# Predictions of a model fitted to DFT for real and hypothetical materials (not simulated directly)

- aluminum nickel phosphide (Al₅NiP₄) (#160), (112̄0)-oriented surface: ML-r2SCAN meta-GGA work function 4.67 eV
- MgCdTe2 (P-1): ML-r2SCAN meta-GGA hole mass 0.91 m_e
- NiSbBO₅ (#15), (421̄)-oriented surface, from the bulk band edges: ML-r²SCAN+U ionization potential 7.65 eV
- amorphous Si84Ba16 oxynitride with 64% N: ML-r2SCAN meta-GGA (remark: a learned potential made the glass) static dielectric constant 9.0